| Compound | Space group | Functional | Direct-transition absorption onset at α = 1 × 10⁴ cm⁻¹ [eV] |
|---|---|---|---|
| Bi1 Cl4 K1 | P-1 | ML-r2SCAN+rVV10 shifted to the HSE06 gap | 4.7 |
| cubic potassium hexafluoroantimonate | - | ML-r2SCAN shifted to the HSE06 gap | 8.1 |
| KLuGe2O6 | C2/c | ML-r2SCAN shifted to the HSE06 gap | 5.5 |
| KMg4Fe2H13 | P63/mmc | ML-r2SCAN shifted to the HSE06 gap | 4.4 |
| B1 Fr1 K2 S3 | Pmmn | ML-r2SCAN+rVV10 shifted to the HSE06 gap | 3.9 |
| Ba3 La2 O12 Sb2 Sr1 | R3 | ML-r2SCAN shifted to the HSE06 gap | 6.0 |
| Bi2 Cu2 O3 Pd2 S3 | P212121 | ML-r2SCAN shifted to the HSE06 gap | 1.5 |
| K4Ce3ScS8 | R-3m | ML-r2SCAN+rVV10 shifted to the HSE06 gap | 2.7 |
| In1 O8 Pu1 Sc2 | Cmmm | ML-r2SCAN shifted to the HSE06 gap | 2.7 |
| La8HfMn6CO24 | P1 | ML-r2SCAN+U shifted to the HSE06 gap | 2.0 |
| Ag1 Bi3 F2 O4 | P63/m | ML-r2SCAN shifted to the HSE06 gap | 3.8 |
| Ba6Sc2Al4O15 | P2/c | ML-r2SCAN shifted to the HSE06 gap | 5.7 |
| Ca1 Cl6 Ga1 Nb1 | P-1 | ML-r2SCAN+U shifted to the HSE06 gap | 1.7 |
| silver dichromate | P-1 | ML-r2SCAN shifted to the HSE06 gap | 2.5 |
| MgHf2O5 | C2/c | ML-r2SCAN shifted to the HSE06 gap | 6.5 |
| Co1 Cr3 O16 P4 | Pm | ML-r2SCAN+U shifted to the HSE06 gap | 2.2 |